Surrogate-model predictions

We ran estimated r2SCAN+rVV10 on the hexagonal manganese antimonide (10$\bar{1}$1)/tetragonal strontium tungstate (101) interface (remark: this method failed a lab check: work of separation) and found that its work of separation is 0.66 J m⁻².